Rough figures, taken from calculations and perturbed at random.

Approximate r²SCAN puts the activation energy of diffusion for the manganese–vacancy pair moving on the iridium sublattice in cubic Ir (Fm-3m, no. 225, fcc) at 3.72 eV.
With approximate r²SCAN, the activation energy of diffusion for the ruthenium–vacancy pair moving on the gold sublattice in cubic Au (Fm-3m, no. 225, fcc) is about 1.61 eV.
The activation energy of diffusion obtained with approximate r²SCAN for Pt migration by the vacancy mechanism in Nb (Im-3m, bcc, on Nb's site, paired with a vacancy of Nb) is about 3.7 eV.
Checked the approximate r²SCAN activation energy of diffusion for the tantalum–vacancy pair moving on the ruthenium sublattice in hexagonal Ru (P6$_{3}$/mmc, no. 194, hcp) and got 5.41 eV.
Question: For the rhenium–vacancy pair moving on the niobium sublattice in cubic Nb (Im-3m, no. 229, bcc), what is the activation energy of diffusion in approximate r²SCAN? Answer: 4.68 eV.
The activation energy of diffusion obtained with approximate r²SCAN for the niobium–vacancy pair moving on the gold sublattice in cubic Au (Fm-3m, no. 225, fcc) is about 1.61 eV.
Property: activation energy of diffusion; system: the gallium–vacancy pair moving on the gold sublattice in cubic Au (Fm-3m, no. 225, fcc); approximate r²SCAN value: about 0.4 eV.
If you need the activation energy of diffusion for the zinc–vacancy pair moving on the platinum sublattice in cubic Pt (Fm-3m, no. 225, fcc), approximate r²SCAN gives 2.14 eV.
Within the approximate r²SCAN approximation, the activation energy of diffusion for the niobium–vacancy pair moving on the tungsten sublattice in cubic W (Im-3m, no. 229, bcc) takes the value about 5.7 eV.
